Surrogate-model predictions

ML-predicted r2SCAN run on polar orthorhombic HfO2, Te_i diffusion, +2 charge state finished: migration barrier = 1.62 eV
ML-predicted r2SCAN run on 3C-SiC, vacancy-mediated lutetium diffusion on the silicon sublattice, +1 charge state finished: migration barrier = 6.25 eV
estimated HSE06 run on sapphire (Al2O3), Mo_Al-Co_i associate finished: E_b (energy released on pairing) for (Mo_Al-Co_i) (q = +1) formed from Mo_Al (q = 0) + Co_i (q = +1) = 0.66 eV